Output of a DFT surrogate for known or invented materials (not calculations)

With ML-r2SCAN with HSE06 band edges, we obtain for a W-on-Ta substitution in TaSrF7 (P21/m) (remark: further charges may be stable) an ε(0/1-) − E_v of 6.22 eV.
With ML-r2SCAN+rVV10, we obtain for Na2MgCl4 (Fd-3m) a bulk elastic modulus of 28.2 GPa.
With ML-r²SCAN, we obtain for WY2N2 (P4/nmm) a formation enthalpy of -1.42 eV per atom.
With ML-r2SCAN with HSE06 band edges, we obtain for the VSi2/CdTe (001) metal-semiconductor junction (remark: this method failed a lab check) a Schottky barrier height for electrons of 0.42 eV.
With ML-r²SCAN, we obtain for the (331) surface of Ta2TiTe2W2 (Fm-3m) a surface energy σ of 1.20 J/m2.
With an ML model of the study of adsorption in HSE06+D4 (starting from r2SCAN+rVV10's structures), we obtain for a (210)-oriented TiCu2SiPt7 surface (Pnma) a HSE06-D4 adsorption energy of CO of -1.88 eV.
Calculations on CsOAg·Ag2O (Cmc21) with ML-r²SCAN (remark: without LO-TO splitting) yield a highest Γ-point phonon frequency of 519 1/cm.
With ML-r²SCAN, we obtain for TaO2H (P21/m) a predicted band-gap energy of 2.33 eV.
Calculations on Hg3O2 (Cc) with ML-r2SCAN, quasi-harmonic to first order yield a r2SCAN-calculated average linear thermal expansivity at T = 300 K of 14.8 ppm/°C.
With ML-RPBE, we obtain for a (103)-oriented Ga2AuBaSi surface (I4mm) a ΔE_ads(OH) at the RPBE level of -1.03 eV.
Calculations on AlFe3Ti2 (P4/mmm) with ML-r²SCAN yield a plasma energy of 3.80 eV.
With ML-r²SCAN, we obtain for the HfO2/PtY interface, interfacial oxygen 7 nm⁻² (remark: a learned potential made the glass) a W_sep (unrelaxed) of 3.60 J/m2.
With ML-r2SCAN+rVV10 with HSE06 band edges, we obtain for P63/mmc Ti(0001) on F-43m GaP(110) (remark: this method failed a lab check) a Schottky barrier height for electrons of 1.05 eV.
With ML-HSE06, we obtain for C14H14Cl2N2O4Pt (C2/c) a predicted band-gap energy of 3.34 eV.
With ML-r²SCAN, we obtain for an isolated Pt impurity in Zr (zirconium) (P63/mmc) an enthalpy of dissolution of the solute from its elemental form of -1.28 eV.
Calculations on ZrNiN (P-62m) with ML-r²SCAN yield a shear modulus of 108 GPa.